# Output of a DFT surrogate for possibly hypothetical materials (not calculations)

We ran ML-DFT-r2SCAN on the (0001) face of trigonal SrMg6Ge2 [P31m, No. 157] and found that its r²SCAN adsorption energy of S is -2.43 eV.
When the (100) face of monoclinic Na8Fe2O7 [P2_1/c, No. 14] is calculated with an ML model of the study of adsorption in HSE06+D4 (starting from r2SCAN's structures), the energy of adsorption of OH from the D4-corrected HSE06 hybrid functional is 0.28 eV.